Estimates, from a fitted model

# ML-estimated index of refraction; ML-estimated Debye temperature Θ_D [K]; ML-estimated thermal conductivity [W/(m K)]
Y$_{0.05}$Gd$_{0.95}$NiH$_{3}$SO$_{7}$: 1.7 429 2.3
Na$_{3}$BSn$_{2}$Pt$_{2}$O$_{11}$: 2.0 382 2.9
Mg$_{0.0224}$Zn$_{0.0336}$Hf$_{0.056}$Al$_{0.888}$N: 2.2 802 11
Ca5Ge2As6: 3.3 294 1.7
AsI$_{13}$Br$_{2}$N$_{2}$F$_{20}$: 2.0 125 0.68
Na$_{2}$BH$_{4}$ClSe$_{4}$: 1.9 201 0.8
Cd$_{0.98}$Fe$_{0.01}$Sn$_{0.97}$Sc$_{0.04}$Bi$_{0.1}$B$_{1.9}$O$_{6}$: 1.9 485 7.0
CsPF4: 1.3 149 1.0
Ag2Ni2S3O12: 1.7 364 1.8
Hg$_{2}$CoCl$_{6}$ (P2$_{1}$/c): 1.9 137 0.76
CuAs2Se4O8F12 (P21/c): 1.6 233 1.4
BaSbSe2: 3.2 188 0.8
K$_{4}$MgCr$_{3}$O$_{12}$: 1.8 334 2.1
Mg$_{3}$Al$_{2}$Ge$_{3}$O$_{12}$: 1.8 665 4.3
HNO3 (R-3c): 1.6 282 2.1
RbScSiO$_{4}$: 1.7 486 2.6